# Surrogate-model predictions (not simulated directly)

| Formula | Symmetry | Method | Remark | Estimated band gap [eV] |
|---|---|---|---|---|
| SrPt₂Se₃ | P4₁2₁2 | ML-hybrid DFT (HSE06) | - | 1.8 |
| FrNaCeBr₆ | P3̄1c | ML-hybrid DFT (HSE06) | - | 2.7 |
| Ga3BO6 | Pnma | ML-hybrid DFT (HSE06) | - | 5.1 |
| K₂LaCeS₄ | P2/m | ML-hybrid DFT (HSE06) | - | 3.0 |
| Cd₂Si₂Sn₃Sb₃As₄ | P1 | ML-G0W0 with spin-orbit coupling | - | 0.5 |
| CrCd2Te6 | C2/m | ML-hybrid DFT (HSE06) | - | 0.0 |
| Mg₂Ag₂O₇ | P1̄ | ML-hybrid DFT (HSE06) | - | 2.0 |
| tremolite Ca₂Mg₅Si₈O₂₂(OH)₂ | - | ML-hybrid DFT (HSE06) | - | 6.8 |
| Ag₂CdGeTe₂Se₂ | C2 | ML-hybrid DFT (HSE06) | - | 0.8 |
| Y2CoIrAl | Imm2 | ML-hybrid DFT (HSE06) | - | 0.0 |
| SrIn₂SnN₄ | R3m | ML-hybrid DFT (HSE06) | - | 0.9 |
| SrCa3Pt | Cmmm | ML-hybrid DFT (HSE06) | - | 0.0 |
| Sc(SeO3)(OH) | P-1 | ML-hybrid DFT (HSE06) | - | 5.7 |
| Gd6MgTaIO13 | R-3 | ML-hybrid DFT (HSE06) | - | 2.7 |
| Mo₂Pb₆SO₁₃ | Amm2 | ML-hybrid DFT (HSE06) | - | 3.0 |
| Th2Y2O7 | Fd-3m | ML-hybrid DFT (HSE06) | - | 5.0 |
| Tl₂RuBr₄F₂ | C2/m | ML-hybrid DFT (HSE06) | - | 1.6 |
| KSrSbS₄ | Pnma | ML-hybrid DFT (HSE06) | - | 2.9 |
| RbNa₂RhCl₆ | R3̄ | ML-hybrid DFT (HSE06) | - | 3.6 |
| MgTi₄O₁₀ | Pm | ML-hybrid DFT (HSE06) | - | 3.2 |
| Ag₄Mo₂Se₇S | Ama2 | ML-hybrid DFT (HSE06) | - | 1.4 |
| Ba₂SmTaO₆ | C2/m | ML-hybrid DFT (HSE06) | 4f levels left out | 5.1 |
| Gd₂SiPdS₆ | P2₁/c | ML-hybrid DFT (HSE06) | - | 2.1 |
| LaIr₄Sn₃Sb₉ | R3 | ML-hybrid DFT (HSE06) | - | 0.4 |